Values estimated by a neural network for real and hypothetical materials

| Crystal | Symmetry | Method | Result |
|---|---|---|---|
| InSc<sub>3</sub>S | Pm-3m | ML-r2SCAN+rVV10, quasi-harmonic to first order | mean linear thermal expansion at 300 K by r2SCAN 11 10⁻⁶/K |
| NiLaAsO<sub>6</sub> | P6<sub>3</sub>22 | ML-r2SCAN, quasi-harmonic to first order | mean linear thermal expansion at 300 K by r2SCAN 4 10⁻⁶/K |
| SnSe3 | Cmcm | ML-r2SCAN | mean linear thermal expansion at 300 K 19 ppm/K |
| BaLi<sub>8</sub>Ge<sub>6</sub>Pt<sub>15</sub> | Imm2 | ML-r2SCAN, quasi-harmonic to first order | mean linear thermal expansion at 300 K by r2SCAN 13 10⁻⁶/K |
| CuInMg<sub>2</sub>Er<sub>2</sub>La<sub>2</sub> | P-4m2 | ML-r2SCAN, quasi-harmonic to first order | mean linear thermal expansion at 300 K by r2SCAN 13 10⁻⁶/K |
| Pt<sub>5</sub>Co<sub>24</sub> | Pbcm | ML-r2SCAN, quasi-harmonic to first order | mean linear thermal expansion at 300 K by r2SCAN 12 10⁻⁶/K |
| RbC<sub>2</sub>N<sub>2</sub>I<sub>3</sub> | Pmmn | ML-r2SCAN, quasi-harmonic to first order | mean linear thermal expansion at 300 K by r2SCAN 32 10⁻⁶/K |
| Zn<sub>2</sub>Lu<sub>4</sub>Ba<sub>2</sub>S<sub>5</sub>O<sub>5</sub> | P-1 | ML-r2SCAN | mean linear thermal expansion at 300 K 11 ppm/K |
| Re<sub>6</sub>Zn<sub>2</sub>Sr<sub>4</sub>O<sub>21</sub> | I23 | ML-r2SCAN, quasi-harmonic to first order | mean linear thermal expansion at 300 K by r2SCAN 6 10⁻⁶/K |
| In<sub>3</sub>Zr<sub>12</sub>Sb | I4/mmm | ML-r2SCAN, quasi-harmonic to first order | mean linear thermal expansion at 300 K by r2SCAN 9 10⁻⁶/K |
| K<sub>3</sub>N | Pnma | ML-r2SCAN, quasi-harmonic to first order | mean linear thermal expansion at 300 K by r2SCAN 35 10⁻⁶/K |
| PaTl2Cr2OsO12 | P3 | ML-r2SCAN | mean linear thermal expansion at 300 K 7 ppm/K |
| Zr<sub>2</sub>N<sub>2</sub>As | C2/c | ML-r2SCAN, quasi-harmonic to first order | mean linear thermal expansion at 300 K by r2SCAN 6 10⁻⁶/K |
| Al<sub>3</sub>Zn<sub>2</sub>Ag<sub>2</sub> | C2/m | ML-r2SCAN, quasi-harmonic to first order | mean linear thermal expansion at 300 K by r2SCAN 19 10⁻⁶/K |
| K3AuTe | Pnma | ML-r2SCAN, quasi-harmonic to first order | mean linear thermal expansion at 300 K by r2SCAN 31 10⁻⁶/K |
| Al16TeS | P2/m | ML-r2SCAN | mean linear thermal expansion at 300 K 17 ppm/K |